Predictions of a model fitted to DFT for materials that may not exist (not first-principles results).

1. amorphous Si0.6Be0.4O1.37N0.15 on Si: ML-r²SCAN with hybrid band edges (remark: a learned potential made the glass; this method failed a lab check) conduction-band offset ΔEc (barrier for electrons) 2.6 eV
2. PtTe2/monolayer h-BN: ML-r²SCAN+rVV10 energy per unit area to separate the interface into unrelaxed slabs 0.3 J/m2